KAgPaTe3 (I41/amd), H interstitial (H_{i}) / ML-r2SCAN+rVV10 with HSE06 band edges (remark: further charges may be stable) / (+1/0) level relative to the valence band maximum 0.71 eV
W2ScFe3 (P63/mmc) / ML-DFT-r2SCAN / plasma energy 2.25 eV
Na3Y2USe6 (C2/m) / ML-r2SCAN+rVV10 / estimated E_gap 0.39 eV
Ba3Ga2N4 (Cm) / ML-DFT-r2SCAN / estimated E_gap 1.77 eV
K3CaAs10 (P1) / ML-r2SCAN+rVV10 / rigidity modulus 7.9 GPa
Mn3O2F4 (P42/mnm) / ML-r2SCAN+U / electron effective mass m* 3.5 m₀
Ag(110)/single-layer SnS2 / ML-r2SCAN+rVV10 / ideal work of separation (unrelaxed) 0.93 J/m^2
LiNH3I bilayer / ML-r2SCAN+rVV10 (remark: this method failed a lab check) / work of adhesion (Wad) 0.272 J/m^2